crystal	symmetry	functional	interband ε2 (0.75 eV)
SrCuSn5	Cmmm, no. 65	ML-r2SCAN	80
Pr8B7Cl7	P-1, no. 2	ML-r2SCAN	12.2
SrPdZn11	C2/m, no. 12	ML-r2SCAN	77
Hf2GaGe	P21/m, no. 11	ML-r2SCAN	24.1
HfTiP2	P-3m1, no. 164	ML-r2SCAN	41.6
Ca3LaSe4	Cmmm, no. 65	ML-r²SCAN+rVV10	0.60
Y2PdAs3Al4	P-4m2, no. 115	ML-r2SCAN	29.3
BaNbPt2As2	P-3m1, no. 164	ML-r2SCAN	18.4